Within ML-r²SCAN, the Se3S (01-12) surface (P3121, #152) is found to have a surface formation energy of 0.11 J m-2. Within ML-r²SCAN, the NdTb3S6 (100) surface (P21/m, #11) is found to have a surface formation energy of 0.80 J m-2.